Formula, Space group, Functional, Result
SrRuGa3, Pm-3m, ML-r2SCAN, plasma frequency 3.02 eV
SrAu2Ge, Pnma, ML-r2SCAN, plasma energy in r2SCAN 3.06 eV
Ti7CrSi8Ni56, P2_1/m, ML-r2SCAN, plasma frequency 1.84 eV
Ca3ZnAl3, C2/m, ML-r2SCAN, plasma frequency 3.21 eV
LaAl2Co9, R-3m, ML-r2SCAN, plasma frequency 3.44 eV
platinum manganese (MnPt), Pnma, ML-r2SCAN, plasma frequency 2.72 eV
Ba2In2Sb2P, C2/m, ML-r2SCAN+rVV10, plasma frequency 2.83 eV
Sr4Ca4Si3Ge3Pd5Pt5, Immm, ML-r2SCAN, plasma frequency 2.96 eV
Zr3TaAgPd, Cmmm, ML-r2SCAN, plasma frequency 4.02 eV
Zr2RhIr3Ge4, P-4m2, ML-r2SCAN, plasma frequency 3.75 eV
Sc2RhN, Fm-3m, ML-r2SCAN, plasma frequency 3.47 eV
AmV2CrPt3S7, I-4, ML-r2SCAN, plasma frequency 1.01 eV
La2ZnGa5Au10, R3m, ML-r2SCAN, plasma frequency 4.20 eV
Ti5Al6Sn2C8, C2/m, "ML-r2SCAN, from the Fermi surface", mean plasma frequency 3.32 eV
Ti3ScO6, Cmmm, ML-r2SCAN, plasma frequency 1.88 eV
Co2FeAl4, R-3m, ML-r2SCAN, plasma frequency 3.33 eV
TiTaMoAl, P4mm, ML-r2SCAN, plasma frequency 2.74 eV
Mg2Zn4Ga5, Immm, ML-r2SCAN, plasma frequency 7.03 eV
Zr6PtSb2, P-62m, ML-r2SCAN, plasma frequency 3.28 eV
Ca2PtZn2, C2/c, ML-r2SCAN, plasma frequency 3.61 eV
Sr2YRh4Sn3, P-4m2, ML-r2SCAN, plasma frequency 2.93 eV
VIr13, C2/m, ML-r2SCAN, plasma frequency 5.96 eV
Mg3Pt2P4, C2/m, ML-r2SCAN, plasma frequency 3.84 eV
HfTa3Au8, P3m1, ML-r2SCAN, plasma frequency 2.95 eV